{"compound": "amorphous As31In14Ge26Se29", "method": "ML-r²SCAN+rVV10", "remark": "a learned potential made the glass", "Young's modulus [GPa]": 38}
{"compound": "amorphous Hf44Si39Al17 oxide", "method": "ML-r²SCAN+rVV10", "remark": "a learned potential made the glass", "Young's modulus [GPa]": 105}
{"compound": "amorphous Si71Te29 oxide", "method": "ML-r²SCAN+rVV10", "remark": "a learned potential made the glass", "Young's modulus [GPa]": 56}
{"compound": "amorphous Al7C3 (ρ = 2.481 g/cm³)", "method": "ML-r²SCAN+rVV10", "remark": "a learned potential made the glass", "Young's modulus [GPa]": 167}